{"compound": "CdF2(111) with a Ca(001) overlayer", "method": "ML-r2SCAN+rVV10", "remark": "this method failed a lab check", "reversible work per unit area to separate the interface into two free surfaces [J/m^2]": 2.36}
{"compound": "Li(110) on TiO2(110) (rutile structure)", "method": "ML-r2SCAN+rVV10", "remark": "this method failed a lab check", "reversible work per unit area to separate the interface into two free surfaces [J/m^2]": 2.53}
{"compound": "Ta-terminated ε-TaN-structured TaN(0001) with a Pd(001) overlayer", "method": "ML-r2SCAN+rVV10", "remark": "this method failed a lab check", "reversible work per unit area to separate the interface into two free surfaces [J/m^2]": 5.92}
{"compound": "B-terminated Mo2B(001) with a Ru(0001) overlayer", "method": "ML-r2SCAN+rVV10", "remark": "this method failed a lab check", "reversible work per unit area to separate the interface into two free surfaces [J/m^2]": 5.19}
{"compound": "YB6(111) with a Be(0001) overlayer", "method": "ML-r2SCAN+rVV10", "remark": "this method failed a lab check", "reversible work per unit area to separate the interface into two free surfaces [J/m^2]": 2.12}
{"compound": "C-terminated Ti3AlC(001) with a CuZn(110) overlayer", "method": "ML-r2SCAN+rVV10", "remark": "this method failed a lab check", "reversible work per unit area to separate the interface into two free surfaces [J/m^2]": 2.78}
{"compound": "Sn-terminated Ti2SnC(0001) with a Pb(001) overlayer", "method": "ML-r2SCAN+rVV10", "remark": "this method failed a lab check", "reversible work per unit area to separate the interface into two free surfaces [J/m^2]": 1.07}
{"compound": "Ga(010) on LiYF4(112) (scheelite structure)", "method": "ML-r2SCAN+rVV10", "remark": "this method failed a lab check", "reversible work per unit area to separate the interface into two free surfaces [J/m^2]": 0.32}
{"compound": "Ta(110) on Si2N2O(110) (sinoite structure)", "method": "ML-r2SCAN+rVV10", "remark": "this method failed a lab check", "reversible work per unit area to separate the interface into two free surfaces [J/m^2]": 2.67}
{"compound": "TiN(110) with a Fe(110) overlayer", "method": "ML-r2SCAN+rVV10", "remark": "this method failed a lab check", "reversible work per unit area to separate the interface into two free surfaces [J/m^2]": 3.72}
{"compound": "WB(112) with a Nb(110) overlayer", "method": "ML-r2SCAN+rVV10", "remark": "this method failed a lab check", "reversible work per unit area to separate the interface into two free surfaces [J/m^2]": 4.82}
{"compound": "CoSi(001) with a Pt(001) overlayer", "method": "ML-r2SCAN+rVV10", "remark": "this method failed a lab check", "reversible work per unit area to separate the interface into two free surfaces [J/m^2]": 4.44}